Formula	Symmetry	Functional	Remark	Result
Al₈Re₉Si₁₀	R3c	ML-r²SCAN	-	heat of formation -0.39 eV per atom
Hf3Sc on amorphous Al2O3	-	ML-r²SCAN	a learned potential made the glass	unrelaxed W_sep 4.06 J m⁻²
CoPb₇Sn₈Te₁₆	P1	ML-HSEsol	-	heat of formation -0.28 eV per atom
film of NdRhO₃(011) on rhombohedral InSe(0001), lattice match 2	-	ML-r²SCAN+rVV10 with HSE06 band edges	4f levels left out	valence-band edge of NdRhO₃ above that of InSe 0.31 eV
amorphous Cu51Ta41Ti8 oxide	-	ML-r²SCAN+rVV10	a learned potential made the glass	Young's modulus 87 GPa
film of Xe(100) on Sr₃GeO(010)	-	ML-r²SCAN+rVV10 with HSE06 band edges	-	valence-band edge of Xe above that of Sr₃GeO -6.11 eV
Zn(0001) coating on ZnWO₄(010)	-	ML-r²SCAN+rVV10	this method failed a lab check	W_sep 0.50 J m⁻²
IrPdPt₂(21-30) surface	P6₃/mmc	ML-r²SCAN	-	WF 5.31 eV
Cu₃Hf₂NaO₆	C2/m	ML-HSE	-	estimated band-gap energy 3.73 eV
amorphous hafnium zirconium silicon aluminum oxynitride (Zr/(Hf+Zr+Si+Al) = 0.26, Si/(Hf+Zr+Si+Al) = 0.21, Al/(Hf+Zr+Si+Al) = 0.16, N/(N+O) = 0.45)	-	ML-r²SCAN+rVV10	a learned potential made the glass	Young's modulus 154 GPa
amorphous silicon calcium boron oxynitride (Ca/(Si+Ca+B) = 0.06, B/(Si+Ca+B) = 0.06, N/(N+O) = 0.79)	-	ML-r²SCAN+rVV10	a learned potential made the glass	formation energy -1.43 eV per atom
GaGe₇Zr₄(001) surface	Pmm2	ML-RPBE	-	DFT-RPBE adsorption energy E_ads of H 0.07 eV